| crystal | symmetry | method | electron polaron mass [m_e] |
|---|---|---|---|
| HfP2N6 | Fdd2 | ML-r2SCAN+rVV10 and r2SCAN | 1.65 |
| Cu$_2$CdSn$_3$S$_8$ | #166 | ML-DFT-r2SCAN | 0.153 |
| K$_2$O | #166 | ML-r2SCAN+rVV10 and r2SCAN | 0.65 |
| BaZnHoF7 | P21/c | ML-DFT-r2SCAN | 1.69 |
| Sr3Al2N4 | C2/c | ML-DFT-r2SCAN | 0.86 |
| Na$_6$AlInP$_4$O$_{16}$ | #123 | ML-DFT-r2SCAN | 1.15 |
| Gd$_6$Pu$_2$Sn$_4$O$_{21}$ | #227 | ML-DFT-r2SCAN | 4.7 |
| SiGeS$_4$ | #14 | ML-DFT-r2SCAN | 1.26 |
| FrGa$_3$ | #119 | ML-DFT-r2SCAN | 0.178 |
| CsNaSmTaO$_5$ | #129 | ML-DFT-r2SCAN | 1.80 |
| KGaSi | #194 | ML-DFT-r2SCAN | 0.312 |
| TlI3 | C2/m | ML-r2SCAN+rVV10 and r2SCAN | 1.06 |
| Zn₂CdMoO₆ | P2₁/c | ML-DFT-r2SCAN | 2.30 |
| K$_2$Ga$_2$B$_2$P$_4$O$_{16}$(OH)$_2$ | #2 | ML-DFT-r2SCAN | 0.92 |
| AlTaO$_4$ | #109 | ML-DFT-r2SCAN | 3.21 |
| MgB2C2 | P2/c | ML-DFT-r2SCAN | 0.78 |
| AlO(OH) | Pnma | ML-DFT-r2SCAN | 0.57 |
| NdSc2P6ClO19 | P3m1 | ML-DFT-r2SCAN | 10.5 |
| SrY$_2$O$_4$ | #227 | ML-DFT-r2SCAN | 0.71 |
| Rb$_2$NaAuI$_6$ | #139 | ML-r2SCAN+rVV10 and r2SCAN | 0.62 |
| GaAl$_2$As$_3$ | #8 | ML-DFT-r2SCAN | 0.232 |
| melilite-type Sr$_2$CuSi$_2$O$_7$ | - | ML-DFT-r2SCAN | 8.1 |
| Cs$_4$TiSiAs$_4$ | #23 | ML-DFT-r2SCAN | 2.36 |
| AgAlGeO4 | I-4 | ML-DFT-r2SCAN | 0.59 |
| Hf$_3$Ni$_4$Sb$_2$As$_2$ | #121 | ML-DFT-r2SCAN | 0.51 |
| LiGaBr$_4$ | #112 | ML-r2SCAN+rVV10 and r2SCAN | 0.79 |
| Tl$_2$Nb$_8$O$_{21}$ | #12 | ML-DFT-r2SCAN | 3.93 |
| Ba$_3$DyYS$_6$ | #167 | ML-r2SCAN+rVV10 and r2SCAN | 2.36 |
| Y₂TbRb₂KS₆ | C2, No. 5 | ML-DFT-r2SCAN | 0.97 |
| BaNd$_2$O$_4$ | #62 | ML-DFT-r2SCAN | 1.29 |
| NdOI | P4/nmm | ML-DFT-r2SCAN | 2.72 |
| BaSrTm$_4$O$_8$ | #26 | ML-DFT-r2SCAN | 1.27 |